KAgSn2Cl6 (P1) was studied in ML-r2SCAN+rVV10, where its predicted electronic band gap Eg with SOC included equals 3.22 eV.
Li3Pa3In6As4S24 (R3) was studied in ML-HSE06, where its predicted electronic band gap Eg with SOC included equals 2.33 eV.
Within ML-r²SCAN, Mg2Ir3In5 (Cmc2_1) is found to have a predicted electronic band gap Eg with SOC included of 0.00 eV.
Within ML-HSEsol, Mg11Hg4GeSe16 (C222) is found to have a predicted electronic band gap Eg with SOC included of 1.24 eV.
CsKAlTlF6 (Cmc2_1) was studied in ML-HSE06, where its predicted electronic band gap Eg with SOC included equals 5.98 eV.
Within ML-r2SCAN+D4, KCaRhH6 (F-43m) is found to have a predicted electronic band gap Eg with SOC included of 3.13 eV.
Within ML-HSE06, Au2Sn3Bi2 (P1) is found to have a predicted electronic band gap Eg with SOC included of 0.00 eV.
Within ML-r²SCAN, CeSi3O8 (R-3m) is found to have a predicted electronic band gap Eg with SOC included of 1.54 eV.